{"compound": "orthorhombic La2RhGe3", "space_group": "#69", "method": "ML-DFT-r2SCAN", "plasma frequency [eV]": 1.93}
{"compound": "orthorhombic Sc3GaWO9 (100)", "space_group": "#62", "system": "from the bulk band edges", "method": "ML-DFT-HSE06", "ionization potential (IP) [eV]": 8.15}
{"compound": "Mg0.7Al0.3O0.84N0.21 on InAs", "method": "ML-r2SCAN with hybrid band edges", "remark": "a learned potential made the glass; this method failed a lab check", "CBO (barrier for electrons) [eV]": 2.60}
{"compound": "Sr3Hf on amorphous SiO2", "method": "ML-DFT-r2SCAN", "remark": "a learned potential made the glass; this method failed a lab check", "effective work function [eV]": 2.89}
{"compound": "Ir(001) on Hf-ended SrHfO3(101) (orthorhombic perovskite structure)", "method": "ML-r2SCAN+rVV10 with HSE06 band edges", "n-SBH [eV]": 3.14}
{"compound": "hexagonal Na3Ba3AlP4", "space_group": "#186", "method": "ML-DFT-r2SCAN", "hole effective mass mh* [m_0]": 0.86}
{"compound": "Cd(0001) on YTaO4(010) (M′-fergusonite structure)", "method": "ML-r2SCAN+rVV10 with HSE06 band edges", "n-SBH [eV]": 0.96}
{"compound": "Fe (110)/AgScSe2 (10-12) stack, fit 3", "method": "ML-r2SCAN+rVV10 with HSE06 band edges", "remark": "this method failed a lab check", "n-SBH [eV]": 0.36}
{"compound": "hexagonal NbN (10-10) covered by Pt2Ge (10-10)", "method": "ML-r2SCAN+rVV10", "remark": "this method failed a lab check", "work of separation [J m⁻²]": 2.11}
{"compound": "NdPtSb", "space_group": "F-43m", "system": "Sb vacancy, in the growth that favours it most", "method": "ML-r2SCAN with HSE06 band edges", "remark": "further charges may be stable", "defect formation enthalpy with the Fermi energy at midgap [eV]": 2.78}
{"compound": "Sc4AsSe3", "space_group": "Pmmm", "system": "(102) surface", "method": "ML-r2SCAN+rVV10", "work function φ [eV]": 3.10}
{"compound": "cubic Sr3CaTe8", "space_group": "#205", "method": "ML-r2SCAN+rVV10", "Tr(κL)/3 of the isotopically pure material at 300 K (BTE, r2SCAN functional) [W m⁻¹ K⁻¹]": 0.55}
{"compound": "K3Ti(O2)2F3", "space_group": "Amm2", "method": "ML-DFT-r2SCAN", "ε∞": 2.38}
{"compound": "RbAuSiS3", "space_group": "C2/m", "method": "ML-r2SCAN and r2SCAN+rVV10", "ε∞": 4.30}
{"compound": "monoclinic NaSbO2(OH)2", "space_group": "#14", "method": "ML-r2SCAN+rVV10", "predicted bandgap [eV]": 3.32}
{"compound": "Lu3Si5 deposited on N-terminated diamond (001)", "method": "ML-DFT-r2SCAN", "energy per unit interface area [J m⁻²]": 1.81}